{"formula": "a-Zr₀.₉Mg₀.₁O₁.₉–GaN interface", "xc": "ML-r²SCAN with hybrid band edges", "remark": "a learned potential made the glass; this method failed a lab check", "conduction band discontinuity (barrier for electrons) [eV]": 1.38}